Ir3Co2Fe3 [P4/mmm, tetragonal], Co_Ir + Ir_Co antisite pair, charge: 0
functional: ML-r2SCAN meta-GGA
energy cost of swapping two nearby atoms: -0.09 eV

W2SnTeO9 [P-3, trigonal]
functional: ML-r2SCAN meta-GGA
εs: 37.9

Pd5Mn2Si [Cmmm, orthorhombic]
functional: ML-DFT (PBEsol)
estimated energy band gap: 0.00 eV

non-crystalline Ga2O3-doped HfO2 (1.5 mol% Ga2O3)
functional: ML-r2SCAN meta-GGA
remark: a learned potential made the glass
static k value: 19.0

non-crystalline Lu2O3-doped TeO2 (17 mol% Lu2O3)
functional: ML-r2SCAN with HSE06's shift
remark: a learned potential made the glass; this method failed a lab check
estimated Tauc gap: 3.75 eV

BiNa2SbO6 [P2_1/c, monoclinic], Sb_Bi + Bi_Sb antisite pair, charge: 0
functional: ML-r2SCAN meta-GGA
energy cost of swapping two nearby atoms: 0.10 eV

BaAgP [P-6m2]
functional: ML-r2SCAN+rVV10
average electron effective mass: 0.58 mₑ

BeTe(111)B [F-43m]/Sr2NI(0001) [R-3m] heterojunction
functional: ML-r2SCAN+rVV10 with HSE06 band edges
valence band offset Ev(film) − Ev(substrate): 0.75 eV